Machine-learning estimates

ScGa7N8 [Cm], Eu on Sc's site, in the growth that favours it most
functional: ML-r²SCAN with HSE06 band edges
remark: further charges may be stable
formation energy with Fermi level in mid gap: 1.27 eV

monolayer GaSe on Ti3C2Cl2
functional: ML-r²SCAN+rVV10 with HSE06 band edges
remark: this method failed a lab check
electron barrier: 1.24 eV

N₄PaScZn₂ [P2/m, #10]
functional: ML-DFT (r2SCAN)
electron effective mass: 1.63 m_e

Mg₂₄Ni₄O₃₂SrZn₃ [I4/mmm, #139]
functional: ML-r²SCAN+U
predicted band gap: 3.42 eV

non-crystalline Fe₃₇Al₂₈Co₁₆B₁₉
functional: ML-DFT (r2SCAN)
remark: a learned potential made the glass
formation energy: -0.09 eV/atom

Na₆Se₄Sr [P6₃mc, #186]
functional: ML-DFT (r2SCAN)
electron effective mass: 0.277 m_e

Au₄ClP [I4₁/amd, #141]
functional: ML-hybrid DFT (HSE06)
predicted band gap: 0.48 eV

1L-MoTe₂ on a Re(0001) electrode
functional: ML-r²SCAN+rVV10
unrelaxed work of separation: 1.42 J/m²

Pm-3m TlBr(110) on P4/ncc Sr3SiO5(101)
functional: ML-r²SCAN+rVV10
remark: this method failed a lab check
work of separation: 0.90 J/m²

amorphous Fe43C41H16 at 1.916 g/cm³
functional: ML-r²SCAN+rVV10
remark: a learned potential made the glass
Young's modulus: 150 GPa

(Al₂O₃)₀.₅₇₅(TeO₂)₀.₂₃₆(HfO₂)₀.₁₈₉ glass
functional: ML-r²SCAN with HSE06's shift
remark: a learned potential made the glass; this method failed a lab check
predicted Tauc gap: 4.54 eV

monocalcium silicate (CaSiO₃) [C2/c, #15], vanadium substituting for Si, at the allowed chemical potentials that minimize its formation energy
functional: ML-r²SCAN with HSE06 band edges
remark: further charges may be stable
formation energy with Fermi level in mid gap: 0.62 eV

1L-SnO on a Cu(110) electrode
functional: ML-r²SCAN+rVV10 with HSE06 band edges
remark: this method failed a lab check
electron barrier: 1.64 eV

F₆NaTlW [P-31c, #163]
functional: ML-r²SCAN+U
bulk modulus: 26.2 GPa

Hf₂N₄ScTi [Cmmm, #65]
functional: ML-DFT (r2SCAN)
predicted band gap: 0.00 eV

B₃N₃TeZn (01-11) surface [P-3, #147], from the bulk band edges
functional: ML-hybrid DFT (HSE06)
ionization potential: 5.43 eV